| formula | space group | method | result |
|---|---|---|---|
| HoD3-type TbH3 | - | ML-r2SCAN | Poisson ratio 0.218 |
| monoclinic Ba12H12CdO6 | C2/c | ML-r²SCAN+rVV10 | A_U 0.175 |
| monoclinic MgCa2P2 | P21/c | ML-r²SCAN shifted to the HSE06 gap | α at 589 nm (direct transitions only) 0.1 per μm |
| rhombohedral Ca8SrSb6 | R-3 | ML-r²SCAN+rVV10 | energy of formation including the spin-orbit interaction -1.21 eV atom⁻¹ |